A fitted model's guesses for possibly hypothetical materials:

EuGdV2S8 (space group I-4m2); ML-r2SCAN shifted to the HSE06 gap; refractive index at long wavelengths: 2.92